Machine-learning estimates, not calculations

ZrO2 (space group P21/c), Be migration by the vacancy mechanism, monoclinic, on Zr's site, paired with a vacancy of Zr, charge -6
functional: ML-predicted DFT (r2SCAN)
migration barrier: 1.84 eV